Surrogate-model predictions

Task: estimate the ML-predicted r2SCAN+rVV10 result for orthorhombic TiSi (110) with a cubic Mo3Ga (100) overlayer.
Answer: W_sep 4.49 J m⁻²

Task: estimate the ML-predicted r2SCAN+rVV10 result for tetragonal TaO2 (110) with a cubic Ta3Al2C (100) overlayer.
Answer: W_sep 2.8 J m⁻²

Q: What does ML-predicted r2SCAN+rVV10 give for half-Heusler VFeSb (110) with a fcc Cu (110) overlayer (remark: this method failed a lab check: work of separation)?
A: The W_sep is 2.74 J m⁻².

Q: What does ML-predicted r2SCAN+rVV10 give for I4/mmm TaNi2(110) on P63/mmc C(0001)?
A: The W_sep is 0.81 J m⁻².

Q: What does ML-predicted r2SCAN+rVV10 give for body-centered tetragonal In (110) with an AlB2-type YbSi2 (10-11) overlayer?
A: The W_sep is 1.03 J m⁻².

Task: estimate the ML-predicted r2SCAN+rVV10 result for Pnma NiSi(111) on Fd-3m LaNi2(110).
Answer: W_sep 3.64 J m⁻²

Q: What does ML-predicted r2SCAN+rVV10 give for Cmcm CrB(111) on P-6m2 WC(10-10)?
A: The W_sep is 4.54 J m⁻².

Q: What does ML-predicted r2SCAN+rVV10 give for R32 Ni3S2(10-11) on I-43d Y2C3(100)?
A: The W_sep is 2.23 J m⁻².